Neural-network predictions for real and hypothetical materials (not calculations).

lithium strontium tantalum oxide Li<sub>2</sub>Sr<sub>2</sub>Ta<sub>3</sub>O<sub>10</sub> (I4/mmm, no. 139), (0 0 1) slab; ML-r²SCAN; work function: 1.84 eV
MgH2 (Iba2); ML-HSE; estimated band gap: 4.58 eV
copper magnesium scandium oxide CuMg<sub>6</sub>ScO<sub>8</sub> (Fm-3m, no. 225), (1 1 0) slab; ML-r²SCAN; surface energy: 1.55 J/m²
strontium cadmium oxide SrCd<sub>2</sub>O<sub>3</sub> (P2<sub>1</sub>/c, no. 14); ML-evGW0; estimated band gap: 2.45 eV
Mg<sub>71</sub>Y<sub>4</sub>B<sub>25</sub> glass; ML-r²SCAN (remark: a learned potential made the glass; the modulus is about 15% above a fully relaxed glass's); Young's modulus: 48.1 GPa
titanium tantalum germanide TiTaGe (P-62m, no. 189), (10-10) slab; an ML model of the study of adsorption in HSE06+D4 (starting from r2SCAN's structures); adsorption energy of H by HSE06+D4: -1.51 eV
amorphous Ga<sub>37</sub>In<sub>16</sub>Se<sub>47</sub>; ML-r²SCAN (remark: a learned potential made the glass); static dielectric constant: 17.4
amorphous (La<sub>2</sub>O<sub>3</sub>)<sub>0.468</sub>(SiO<sub>2</sub>)<sub>0.387</sub>(Al<sub>2</sub>O<sub>3</sub>)<sub>0.145</sub>; ML-r²SCAN (remark: a learned potential made the glass); estimated gap with tail states: 4.31 eV
LiAg3Sb4S8 (P21); ML-HSE; estimated band gap: 1.92 eV
Au (001)/RuO<sub>2</sub> (110) (rutile type) interface; ML-r2SCAN+rVV10 (remark: this method failed a lab check); work of separation: 1.34 J/m²
TaRu on an α-Ga<sub>2</sub>O<sub>3</sub> (0001) substrate; ML-r2SCAN with HSE06 band edges (remark: this method failed a lab check); electron barrier: 0.43 eV
amorphous (Al<sub>2</sub>O<sub>3</sub>)<sub>0.653</sub>(HfO<sub>2</sub>)<sub>0.347</sub>; ML-r²SCAN (remark: a learned potential made the glass); static dielectric constant: 10.8
CeBCl (C2/m); ML-HSE06 with spin-orbit coupling; estimated band gap: 0.00 eV
potassium titanium oxide K<sub>2</sub>Ti<sub>4</sub>O<sub>9</sub> (P-3c1, no. 165); ML-r²SCAN; electronic permittivity by r2SCAN: 4.33
SiSeS (P21/c), F on Se's site, in the growth that favours it most; ML-r2SCAN+rVV10 with HSE06 band edges (remark: further charges may be stable); formation energy with Fermi level in mid gap: 1.76 eV
bilayer VGeS2; ML-r2SCAN+rVV10 (remark: this method failed a lab check); work of separation: 0.407 J/m²
CaAs3 (I4/mmm), (001) surface; ML-r²SCAN; work function: 3.57 eV
amorphous (SnO<sub>2</sub>)<sub>0.81</sub>(HfO<sub>2</sub>)<sub>0.19</sub>; ML-r2SCAN+rVV10 (remark: a learned potential made the glass); formation energy: -2.10 eV/atom
Pnma CaTiO<sub>3</sub> (100)/P6<sub>3</sub>mc GaN (11-20) heterojunction; ML-r2SCAN+rVV10 with HSE06 band edges; valence offset (film less substrate): -1.90 eV
Mg3Zn3Cd2SeS7 (P21/m), temperature: 300; ML-r2SCAN+rVV10; mean lattice thermal conductivity with one isotope of each element at 300 K by the Boltzmann equation in r2SCAN: 6.0 W/(m K)
chromium nickel phosphide Cr<sub>2</sub>NiP<sub>3</sub> (C2/m, no. 12), neutral Cr vacancy defect, Cr-rich conditions; ML-r2SCAN+rVV10; defect formation energy: 2.21 eV
amorphous (Al<sub>2</sub>O<sub>3</sub>)<sub>0.394</sub>(SiO<sub>2</sub>)<sub>0.485</sub>(Ta<sub>2</sub>O<sub>5</sub>)<sub>0.121</sub>; ML-r²SCAN (remark: a learned potential made the glass); formation energy: -3.01 eV/atom
Ti6Sn4W3MoO32 (P21); ML-r²SCAN; bulk modulus: 129 GPa
KCaWReO<sub>8</sub> (I4<sub>1</sub>/a, no. 88); ML-r²SCAN; mean electron mass: 4.1 electron masses
TiN (001)/NbN (001) (rock salt type) interface; ML-r2SCAN+rVV10 (remark: this method failed a lab check); work of separation: 1.42 J/m²
junction between ZnSe and GeSn (6.25% Sn), coherently strained to (001)-oriented GaAs; ML-HSE06 + spin-orbit coupling (remark: this method failed a lab check); electron barrier from the first layer into the second: -0.14 eV
KNbO3/Sr0.5Pb0.5Hf0.5Ti0.5O3 on SrTiO3(001); an ML model of a dielectric-dependent hybrid + spin-orbit coupling (remark: this method failed a lab check); hole barrier from the first layer into the second: -1.09 eV
cesium nickel bromide CsNiBr<sub>3</sub> (P6<sub>3</sub>/mmc, no. 194), (11-20) slab, from the bulk band edges; ML-HSE; ionization potential: 6.92 eV
barium hafnium titanium oxide Ba<sub>8</sub>HfTi<sub>7</sub>O<sub>24</sub> (I4mm, no. 107), O diffusion via vacancies, ion charge: -2, path: the easiest; ML-r2SCAN on a learned potential's paths; migration barrier: 0.70 eV
junction between ZnCdS (62.5% Zn) and SiGe (96.875% Ge), coherently strained to (001)-oriented Si<sub>0.5</sub>Ge<sub>0.5</sub>; ML-HSE06 + spin-orbit coupling (remark: this method failed a lab check); hole barrier from the first layer into the second: -2.04 eV
amorphous (Al<sub>2</sub>O<sub>3</sub>)<sub>0.764</sub>(GeO<sub>2</sub>)<sub>0.182</sub>(B<sub>2</sub>O<sub>3</sub>)<sub>0.055</sub>; ML-r2SCAN with HSE06's shift (remark: a learned potential made the glass; this method failed a lab check); estimated Tauc gap: 5.07 eV
PbSO<sub>3</sub>F<sub>4</sub> (P2<sub>1</sub>3, no. 198); ML-r2SCAN+rVV10; estimated band gap: 3.07 eV